Estimated by a model fitted to DFT

crystal; method; remark; work of separation [J/m2]
ScNbO4 (110) (P2/c)/TeO3 (01-12) (R-3c) junction; ML-estimated r²SCAN+rVV10; -; 1.56
F-43m SiC(111)B on P-3m1 Hf2N2S(0001); ML-estimated r²SCAN+rVV10; -; 1.75
CrB (111) (Cmcm)/ScNi2 (110) (Fd-3m) junction; ML-estimated r²SCAN+rVV10; -; 4.94
YSi2 (10-10) (P6/mmm)/CaZn2As2 (10-11) (P-3m1) junction; ML-estimated r²SCAN+rVV10; this method failed a lab check: work of separation; 0.75
ZrTe5 (010) (Cmcm)/YCuS2 (001) (Pnma) junction; ML-estimated r²SCAN+rVV10; this method failed a lab check: work of separation; 0.47
ScAs (100) (Fm-3m)/YScO3 (001) (Pnma) junction; ML-estimated r²SCAN+rVV10; this method failed a lab check: work of separation; 1.35
I41/a CaZnF4(001) on P42/nmc HfO2(001); ML-estimated r²SCAN+rVV10; -; 2.27
YB2 (10-11) (P6/mmm)/CdS (11-20) (P63mc) junction; ML-estimated r²SCAN+rVV10; this method failed a lab check: work of separation; 1.79